These calculated values have been blurred a little, so none is exact.

The approximate r²SCAN vacancy–solute binding energy (positive values indicate attraction) for vacancy-mediated Ag diffusion on the W sublattice in W is about 0.58 eV.
The approximate HSE06 value of the migration energy along [0 0 1] for Pd hopping between interstitial positions in zircon-type ZrSiO4 (I4_1/amd, doubly positive) is about 0.9 eV.
Applied to Al on Si's site next to interstitial Fe in diamond cubic Si (Fd-3m), approximate r²SCAN gives the trap level E_t − E_v (+1/0) as -0.2 eV.
The approximate dielectric-dependent hybrid+SOC value of the valence band offset (YInO3 relative to BaTiO3) for the YInO3–BaTiO3 heterointerface, strained to LaScO3 (001) is about -0.08 eV.
Turning to B hopping between interstitial positions in GaP (singly negative), the approximate r²SCAN 3D migration energy barrier E_m amounts to 0.5 eV.
